* Y3GaNi2 (Immm): ML-r2SCAN cohesive energy 4.55 eV/atom
* Sc6Al4GaFe2NiO21 (Pnma): ML-r²SCAN+U lead of parallel spins over the best other order -33 meV per magnetic atom
* Ta3IrGa2C (Fd-3m): ML-r2SCAN volume 14.2 Å³/atom
* ZnZr5N4 (C2/m): ML-r2SCAN reflectance (550 nm) 57.6 %
* Ca4ZrTa3C8 (R-3m): ML-r2SCAN interband ε2 (0.5 eV) 25.5
* InIrCuGe (F-43m): ML-r2SCAN interband ε2 (1 eV) 16.6
* La5Ni2Ga3 (Cmcm): ML-r2SCAN lowest plasmon 12.1 eV
* NiGa2GeO6 (R3): ML-r²SCAN+U shifted to the HSE06 gap refractive index at long wavelengths 1.95